YTiMo2O8 (P-1, no. 2) / ML-r2SCAN+U and HSE06 / high-frequency dielectric constant 5.64
NiISe (Pmn21) / ML-HSE06 hybrid DFT / estimated energy gap 0.00 eV